* Fe(110)/WC-ended W₂C(110) interface: ML-r2SCAN+rVV10 equilibrium interface separation deq 1.42 Å
* Sb(0001) on ZrO2(001) (baddeleyite structure): ML-r2SCAN+rVV10 equilibrium interface separation deq 2.31 Å
* Ag(001)/PbO(001) interface: ML-r2SCAN+rVV10 equilibrium interface separation deq 2.79 Å
* TiAl(101)/diamond-structured C(110) interface: ML-r2SCAN+rVV10 equilibrium interface separation deq 1.81 Å
* Pt(001)/rock salt-structured TaN(001) interface: ML-r2SCAN+rVV10 equilibrium interface separation deq 2.07 Å
* Rh(001)/Y-ended YB₂(112̄1) interface: ML-r2SCAN+rVV10 equilibrium interface separation deq 1.49 Å
* CuZn(110)/Nb₂O₅(110) interface: ML-r2SCAN+rVV10 equilibrium interface separation deq 2.07 Å
* Nb(110) on AlPO4(10−12) (berlinite structure): ML-r2SCAN+rVV10 equilibrium interface separation deq 1.45 Å